Neural-network predictions for real and hypothetical materials (not first-principles results):

Compound, Symmetry, Case, Method, Remark, Result
TiRu3O6, "P-1, No. 2", (10-1) surface plane, ML-RPBE, -, NH2 adsorption energy (RPBE) -0.22 eV
a-HfSiO4 with a CaIn metal gate, -, -, ML-r²SCAN, a learned potential made the glass; this method failed a lab check, effective metal work function 3.68 eV
K3Pu4Sc2Tl3S12, "P63mc, No. 186", -, ML-r²SCAN, -, compression modulus 43.9 GPa
GaAs/Zn0.5Mg0.5S0.1875Se0.8125 on Si0.25Ge0.75(001), -, -, ML-HSE06+SOC, this method failed a lab check, VBM of GaAs relative to Zn0.5Mg0.5S0.1875Se0.8125 1.44 eV
LiPdCrSe3, "Cmcm, No. 63", -, ML-r²SCAN, -, E_form -0.74 eV/atom
GaP, "F-43m, No. 216", O_P defect, ML-r²SCAN, further charges may be stable, (+/0) thermodynamic transition level above the valence band edge 1.21 eV
amorphous Mg46Ta45Nb5Ba4 oxide, -, -, ML-r²SCAN+rVV10, a learned potential made the glass, per-atom formation energy -3.04 eV/atom
NiPtAl, "P4/nmm, No. 129", -, ML-r²SCAN, -, predicted energy gap 0.00 eV
BaSr2(AsO4)2, "R-3, No. 148", -, ML-r²SCAN, -, r2SCAN-calculated ε_inf 3.18
"β-TeO3(0001)/marcasite-type OsSb2(110) interface, coincidence cell 3", -, -, ML-r²SCAN+rVV10 with HSE06 band edges, -, VBM of TeO3 relative to OsSb2 -2.46 eV
Y2OTe2, P21/c, Te vacancy, ML-DD-RSH-CAM, further charges may be stable, (+/0) thermodynamic transition level above the valence band edge 1.86 eV
film of Ir(001) on W2C(111), -, -, ML-r²SCAN+rVV10, this method failed a lab check, separation work 4.91 J/m²